Crystal, Symmetry, Case, Theory, Remark, Ionization potential (IP) [eV]
Mg₂Cd₂Te₃Se(101) surface, C2, from the bulk band edges, ML-r²SCAN+rVV10, -, 5.93
HfSnO₄(110) surface, I4₁/a, from the bulk band edges, ML-r²SCAN, -, 7.44
NaAlCr4Te8, F-43m, "(100) surface, from the bulk band edges", ML-HSE06, -, 5.22
Ca₇BeGe₁₆O₄₀(111) surface, Cm, from the bulk band edges, ML-r²SCAN+U, -, 7.06
Ba₂ErV₃O₁₁(001) surface, P2₁/c, from the bulk band edges, ML-r²SCAN, 4f levels left out, 7.16
Ba₅Ti₂P₂S₅O₁₇(110) surface, P1, from the bulk band edges, ML-HSE06, -, 5.63
Ca₂HgZn₂Se₅(001) surface, I-4m2, from the bulk band edges, ML-HSE06, -, 6.05
YNaO3, P21/c, "(010) surface, from the bulk band edges", ML-r²SCAN, -, 4.83
K₂MnSe₂(001) surface, Immm, from the bulk band edges, ML-HSE06, -, 3.26
GaFeBi₃O₇(100) surface, Cmc2₁, from the bulk band edges, ML-r²SCAN+U, -, 4.21
Ni2SiO4, Pnma, "(110) surface, from the bulk band edges", ML-HSE06, -, 8.25
ScSbS₃(103) surface, P2₁/m, from the bulk band edges, ML-HSE06, -, 5.51
LuNbSn₄O₁₀(102) surface, Pbcm, from the bulk band edges, ML-r²SCAN, -, 5.51
Nd₂Cu₂O₅(110) surface, Pbam, from the bulk band edges, ML-r²SCAN, 4f levels left out, 4.16
LiHg₂GaS₄(112) surface, I-4, from the bulk band edges, ML-r²SCAN+rVV10, -, 6.41
K₄Re₆(CN)₄S₉(01-1) surface, P-1, from the bulk band edges, ML-r²SCAN+rVV10, -, 4.65
barium iron tantalate(10-1) surface, P2₁/c, from the bulk band edges, ML-HSE06, -, 6.66
Cs₂Cu₃Au₃S₄(010) surface, Cm, from the bulk band edges, ML-r²SCAN, -, 4.56
Ca₂NiIrO₆(102) surface, P2₁/c, from the bulk band edges, ML-r²SCAN, -, 5.66
Fe₄Rh₂O₉(01-12) surface, P-3c1, from the bulk band edges, ML-r²SCAN, -, 5.38
Sr₃Sb₂O(041) surface, Pbam, from the bulk band edges, ML-HSE06, -, 3.60
Sr₂AgP(10-17) surface, R-3m, from the bulk band edges, ML-HSE06, -, 3.33
SrCa2V2O8, R-3, "(01-12) surface, from the bulk band edges", ML-HSE06, -, 7.68
ZnAu₂Br₈(001) surface, P2₁/c, from the bulk band edges, ML-r²SCAN, -, 7.10